Estimated by a model fitted to DFT

## F-43m GaSb(110) on R-3m RbLaS2(0001)
ML-estimated r2SCAN+rVV10 results
work of separation: 0.19 J/m²

## Zr2Ni (101)/Hf2Si (101) stack
ML-estimated r2SCAN+rVV10 results
work of separation: 4.12 J/m²

## P4/mmm TaRu(111) on Fm-3m Ac(110)
ML-estimated r2SCAN+rVV10 results
work of separation: 3.49 J/m²

## F-43m GaN(111)B on R-3m KLaO2(0001)
ML-estimated r2SCAN+rVV10 results
work of separation: 1 J/m²

## SrRuO3 (010)/Ba3GeO (010) stack
ML-estimated r2SCAN+rVV10 results
remark: this method failed a lab check: work of separation
work of separation: 2.34 J/m²

## Im-3m Na(110) on P4/nmm LaCuOSe(102)
ML-estimated r2SCAN+rVV10 results
remark: this method failed a lab check: work of separation
work of separation: 0.61 J/m²

## Cmcm Ta3N5(110) on P2/c GdTaO4(001)
ML-estimated r2SCAN+rVV10 results
work of separation: 1.43 J/m²

## Sr(001) on MgB-ended MgB2(10−14) (aluminium diboride structure)
ML-estimated r2SCAN+rVV10 results
remark: this method has passed no lab check, and failed one on pairs that react
work of separation: 1.57 J/m²